Estimates, from a fitted model

Columns: ML-estimated bandgap [electronvolts]; ML-estimated volume per atom [Å³]; ML-estimated highest phonon frequency [cm⁻¹]
HgMo<sub>4</sub>S<sub>7</sub>O<sub>6</sub> | 1.77, 19.32, 880
Ni0.06Mg0.94O | 5.59, 9.29, 510
Bi<sub>2</sub>Br<sub>2.25</sub>Cs<sub>3</sub>I<sub>6.75</sub> [P-3m1] | 2.03, 44.8, 160
K<sub>2</sub>Nd<sub>2</sub>H<sub>2</sub>O<sub>5</sub> | 4.76, 14.57, 2000
BH<sub>4</sub>N<sub>6</sub>F<sub>3</sub> | 6.15, 10.37, 3600
P2Pt0.92Ir0.08 | 0.60, 15.38, 500
Ba0.9K0.1F2 | 10.34, 19.50, 290
FeAs<sub>25</sub>O<sub>39</sub> | 2.70, 15.73, 850
CoBi<sub>2</sub>O<sub>4</sub> | 2.20, 15.21, 620
K4PbSe4 | 1.58, 34.5, 220
magnesium chloride diammoniate | 6.57, 11.56, 2900
La<sub>4</sub>Ge<sub>3</sub>S<sub>6</sub>Te<sub>0.08</sub>O<sub>5.92</sub> | 3.45, 19.26, 700
KSbAs<sub>2</sub>S<sub>6</sub> | 2.08, 25.3, 420
K<sub>2</sub>SbAg<sub>0.99</sub>Na<sub>0.01</sub>S<sub>4</sub> | 2.21, 27.5, 370
HSiB<sub>3</sub>O<sub>7</sub> | 7.96, 9.58, 2300
ZnAl<sub>2</sub>O<sub>1.6</sub>Te<sub>2.4</sub> | 2.58, 23.7, 750
NdPSe<sub>4</sub> | 2.01, 27.1, 450
Al0.87B0.13N | 5.83, 10.07, 960
Li2SiSrS4 | 4.34, 20.3, 560
Cs<sub>0.04</sub>Rb<sub>0.96</sub>Zn<sub>2</sub>BBr<sub>2</sub>S<sub>3</sub> | 4.72, 27.5, 940
NaAuI<sub>3</sub> | 1.19, 36.6, 200
Os<sub>0.97</sub>Si<sub>0.03</sub>S<sub>2</sub> [Pa-3] | 2.00, 14.89, 500
SrCdGeSe₄ | 2.45, 27.6, 290
SrGeSO | 2.46, 21.5, 670